C8H7KTe2 (space group P-31m); ML-r2SCAN+rVV10; predicted Eg 1.43 eV
IrCoRh₂ (space group Amm2, orthorhombic); ML-DFT-r2SCAN; predicted Eg 0.00 eV
La₄Cu₆MgS₁₀ (space group P1̄, triclinic); ML-DFT-r2SCAN; predicted Eg 1.66 eV
Ca10SnGe3Te4 (space group Pmm2); ML-r2SCAN+rVV10; predicted Eg 0.45 eV
AcBi₂O₄At (space group P4/mmm, tetragonal); ML-DFT-r2SCAN; predicted Eg 1.06 eV
Pd₃P (space group P3̄m1, trigonal); ML-DFT-r2SCAN; predicted Eg 0.00 eV
SrLaNdO₄ (space group P6₃/mmc, hexagonal); ML-DFT-r2SCAN (remark: 4f levels left out); predicted Eg 3.46 eV
RaIn₂O₄ (space group P2₁/m, monoclinic); ML-DFT-r2SCAN; predicted Eg 2.63 eV
Cu2Sn9Ge9O20 (space group P-1); ML-r2SCAN+U; predicted Eg 1.13 eV
Fe6W5Ga (space group Immm); ML-DFT-r2SCAN; predicted Eg 0.00 eV
Ca₇CuSn₈O₂₄ (space group P4mm, tetragonal); ML-r2SCANh; predicted Eg 2.63 eV
Tl₂SnO₃ (space group Pnma, orthorhombic); ML-r2SCAN+rVV10; predicted Eg 1.33 eV